Estimates from a network trained on simulations

Task: estimate the ML-DFT-r2SCAN result for tetragonal SrAl5Ga2Ag9 in P4mm.
Answer: bulk modulus B 85 GPa

Task: estimate the ML-DFT-r2SCAN result for amorphous SiO2/HfO2 with an oxide layer of 75% Ge and 25% Al (remark: a learned potential made the glass; this method failed a lab check; the HfO2 is largely crystalline).
Answer: ΔVT 0.02 V

Task: estimate the ML-r2SCAN+rVV10 result for K2RbNaCaCl6 in P1.
Answer: average electron effective mass 0.5 m_0

Task: estimate the ML-r2SCAN, quasi-harmonic to first order result for tetragonal CaPt2O3 in I-4m2.
Answer: mean linear thermal expansion coefficient at room temperature from r2SCAN 5 ppm/K

Task: estimate the ML-r2SCAN+rVV10 result for the interface between sodium (110) and C40-type tantalum disilicide (0001) (remark: this method failed a lab check).
Answer: interfacial work of separation 1.2 J/m^2

Task: estimate the ML-DFT-r2SCAN result for melt-quenched amorphous Si0.55Ta0.35Al0.1O1.63N0.33 (remark: a learned potential made the glass).
Answer: formation energy per atom -2.6 eV/atom

Task: estimate the ML-DFT-r2SCAN result for rhombohedral Li3ScS3 in R-3.
Answer: average electron effective mass 1.6 m_0

Q: What does ML-DFT-r2SCAN give for tetragonal MnFe2Co3 in P4/nmm?
A: The ħω_p is 5.2 eV.